Estimates for ideal, clean interfaces

film of Ag(111) on valentinite-type Sb2O3(100); ML-predicted r²SCAN+rVV10 (remark: this method failed a lab check: a work of adhesion's change between two substrates); interfacial cleavage energy 0.34 J/m²
Zr3AlN(010) (Cmcm)/SrAu2O4(110) (I4_1/a) interface; ML-predicted r²SCAN+rVV10 (remark: this method failed a lab check: work of separation); work of separation (WoS) 6.45 J/m²
film of Ga(010) on Ti-terminated Mn5Si3-type Ti5Si3(10−11); ML-predicted r²SCAN+rVV10 (remark: this method has passed no lab check, and failed one on pairs that react); interfacial cleavage energy 3.11 J/m²
film of V(110) on pseudobrookite-type Ta3N5(110); ML-predicted r²SCAN+rVV10 (remark: this method failed its lab check); interfacial cleavage energy 3.8 J/m²
film of Ca(111) on wolframite-type MgWO4(−111); ML-predicted r²SCAN+rVV10 (remark: this method failed a lab check: a work of adhesion's change between two substrates); interfacial cleavage energy 1.74 J/m²
CoAl(111) (Pm-3m)/ZrTe2(0001) (P-3m1) interface; ML-predicted r²SCAN+rVV10; work of separation (WoS) 2.32 J/m²
SrMg2As2(10-11) (P-3m1)/CdBr2(0001) (P6_3mc) interface; ML-predicted r²SCAN+rVV10; work of separation (WoS) 0.25 J/m²
Pm-3m ScPt(110) on P-3m1 SnSe2(0001); ML-predicted r²SCAN+rVV10 (remark: this method failed a lab check: work of separation); work of separation (WoS) 2.17 J/m²
Pm-3m ThRh3(111) on P21/c MoO2(010); ML-predicted r²SCAN+rVV10; work of separation (WoS) 2.51 J/m²
film of Be(0001) on BaO-terminated cubic perovskite-type BaTiO3(001); ML-predicted r²SCAN+rVV10 (remark: this method failed a lab check: a work of adhesion's change between two substrates); interfacial cleavage energy 0.82 J/m²
HfN(100) (Fm-3m)/AlAs(100) (F-43m) interface; ML-predicted r²SCAN+rVV10 (remark: this method failed a lab check: work of separation); work of separation (WoS) 1.72 J/m²
film of Zn(0001) on MoSi-terminated A15-type Mo3Si(001); ML-predicted r²SCAN+rVV10 (remark: this method has passed no lab check, and failed one on pairs that react); interfacial cleavage energy 2.53 J/m²
Cmcm Ca3VN3(001) on I-42d CuGaSe2(110); ML-predicted r²SCAN+rVV10; work of separation (WoS) 1.3 J/m²
P4/mmm BaNb7O9(001) on Cmcm TaB(010); ML-predicted r²SCAN+rVV10; work of separation (WoS) 2.26 J/m²
ScAl3(110) (Pm-3m)/CrCl3(0001) (R-3) interface; ML-predicted r²SCAN+rVV10 (remark: this method failed a lab check: work of separation); work of separation (WoS) 0.4 J/m²
Ga(001) (Cmce)/TiC(100) (Fm-3m) interface; ML-predicted r²SCAN+rVV10; work of separation (WoS) 1.97 J/m²
In(101) (I4/mmm)/NaN3(11-20) (R-3m) interface; ML-predicted r²SCAN+rVV10 (remark: this method failed a lab check: work of separation); work of separation (WoS) 0.3 J/m²
TaO2(100) (P4_2/mnm)/V3Sb(110) (Pm-3n) interface; ML-predicted r²SCAN+rVV10; work of separation (WoS) 3.08 J/m²
PrHg(110) (Pm-3m)/Si3Ge(110) (P-4m2) [diamond structure (100)] interface; ML-predicted r²SCAN+rVV10 (remark: this method failed a lab check: work of separation); work of separation (WoS) 2.18 J/m²
film of Al3Sc(111) on scheelite-type SrMoO4(001); ML-predicted r²SCAN+rVV10 (remark: this method failed a lab check: a work of adhesion's change between two substrates); interfacial cleavage energy 0.9 J/m²
InN(10-10) (P6_3mc)/SiSe2(010) (Ibam) interface; ML-predicted r²SCAN+rVV10; work of separation (WoS) 0.36 J/m²
ZrRu(100) (Pm-3m)/TlF3(101) (Pnma) interface; ML-predicted r²SCAN+rVV10 (remark: this method failed a lab check: work of separation); work of separation (WoS) 8.62 J/m²
YPtSb(110) (F-43m)/AlTaO4(010) (Pbcn) interface; ML-predicted r²SCAN+rVV10; work of separation (WoS) 1.2 J/m²
ScF3(110) (Pm-3m)/CuInS2(110) (I-42d) interface; ML-predicted r²SCAN+rVV10; work of separation (WoS) 1.09 J/m²